Estimates, from a fitted model

For each compound: ML-estimated band gap [electron-volts]; ML-estimated Debye characteristic temperature [K]
Cu0.9Tl0.1InSe2 = 1.08 213
Al₂CuBi₂Se₂O₁₃ = 2.94 344
RbY₀.₆Sm₀.₄S₂ = 3.70 277
K₂Lu₂Sb₂O₉ = 4.02 407
BaGa₂Te₄ (Imma, no. 74) = 1.33 166
CuGa₀.₀₈In₀.₉₂Se₂ = 1.05 226
AgSi0.03As0.97PbS3 = 1.86 169
Cs₁.₈₆Na₀.₁₄Se₂.₈₅ = 1.45 135
Rb₂Sr₂S₃O₁₂ (P2₁3, no. 198) = 7.32 310
Ge3P4 = 1.15 371
Li2Ge2Ba3S8 = 3.31 262
Ge₀.₉₃Sn₀.₀₇S = 1.53 262
Hg2In2Se5 (Pbca) = 1.30 152
BaNa2Nb2O7 = 3.37 440
Ce₅As₂S₉Cl₃ = 2.27 260
Ta3In2N7 = 1.72 437
Lu₃Al₄.₉Ga₀.₁O₁₂ = 6.70 610
AlF₀.₉₄H₀.₀₆O = 9.34 792
Ge₀.₂O₄Sn₁.₈Ti = 1.75 309
Sr(LiS)₂ = 4.22 408
CeSbO₄ = 3.03 409
CeV₀.₆₉As₀.₃₁O₄ = 2.36 409
Mn₀.₆Fe₀.₄Sb₂O₄ = 2.10 265
KAsS2 (C2/c) = 2.17 188